Within ML-r2SCAN, BaMgGa [P-6m2, hexagonal] is found to have an interband ε2 (5 eV) of 4.0.